Estimates, from a fitted model

For each compound: ML-estimated bandgap [eV]; ML-estimated Debye temperature θ_D [kelvins]
Ga(CuS)₃ is 1.73 292
KInI₄ is 2.88 103
HgRbS₃Tb is 3.01 190
KEuH₃ is 2.02 279
PtO₃ is 1.46 344
Zr3AsIrSe11 is 0.95 201
Tb₂Y₃P₆Cl₅O₁₄ is 5.47 332
CuInS₁.₄₃Se₀.₅₇ is 1.33 255
SnBaS₃ is 1.69 269
Mn2Zn2Fe2Ge5O16 is 2.83 445
Mo₀.₀₈W₀.₉₂S₂ (No. 194) is 2.06 260
Sr₂GdNbO₆ is 3.98 427
Bi2P3S0.72Se8.28 is 1.37 172
Zn15Ge3Mo4O21 is 2.59 380
Li2SiWO6 is 4.15 518
OLi(AsSe₃)₂ is 1.85 174
Li₃Bi₀.₀₃N₀.₉₇ is 2.08 633
BaFeAgO3 is 2.09 297
Pm-3m RbI0.7Cl0.3 is 6.24 129
KSb0.25Bi0.75S2O8 is 3.88 300
CaTe₀.₉₈O₀.₀₂ is 3.85 243
CdSnN₂ is 0.89 363
LiHSe is 3.94 219
CsHfCuS₃ is 1.62 221